Surrogate-model predictions for known or invented materials (not simulated directly)

* SiVHg6 (space group C2/m): ML-r²SCAN+rVV10 formation enthalpy 0.11 eV/atom
* melt-quenched amorphous Mg-Nb-Si-O-N (cation ratio Mg:Nb:Si = 39:32:29, N/(N+O) = 0.1): ML-r²SCAN+rVV10 (remark: a learned potential made the glass) formation energy -2.77 eV/atom
* Y₃Ir (space group Cmcm, #63), (001) face: ML-r²SCAN work function Φ 2.98 eV
* Ge₈P₇S (space group P1̄, #2), Li interstitial, defect formation energy minimized over growth conditions: ML-r²SCAN+rVV10 with HSE06 band edges (remark: further charges may be stable) ΔHf (EF = E_VBM + Eg/2) 0.49 eV
* Sc impurity in Rh at T = 650 K: ML-r²SCAN grain boundary segregation free energy -0.46 eV
* a-SiO₂/a-HfO₂ (Ce oxide layer, 3.6×10¹⁴ cations cm⁻²): ML-r²SCAN (remark: a learned potential made the glass; this method failed a lab check; the HfO2 is largely crystalline) ΔVT -0.486 V
* KNO₃ (potassium nitrate) (space group R3̄c, #167), (101̄4) face: ML-r²SCAN+rVV10 ionisation energy 6.13 eV
* amorphous P2Zr2O9 on monolayer WSe2: ML-r²SCAN with hybrid band edges (remark: a learned potential made the glass; this method failed a lab check) electron barrier height 1.27 eV